Estimated by a model fitted to DFT

1. monoclinic HZO (space group Pc), tantalum–tungsten complex (Ta_Hf–W_Hf), ordered arrangement of the alloy atoms: ML-HSE06 (remark: shallow levels aren't counted) E(0/−1) - E_VBM 4.63 eV